Surrogate-model predictions for real and hypothetical materials (not simulated directly):

Crystal, Symmetry, System, Functional, Remark, Result
BaAs2O6, Cmcm, point defect Si_As, "an ML model of the study of a defect (r²SCAN, against HSE06's band edges, with one trapped carrier's self-interaction removed)", further charges may be stable, "defect's formation energy in mid-gap, under the growth that favours it 1.29 eV"
CaYCo2N2, P-4m2, "Co and Ca on each other's sites, charge: 0", ML-DFT (r2SCAN), -, energy to exchange two nearby atoms 4.24 eV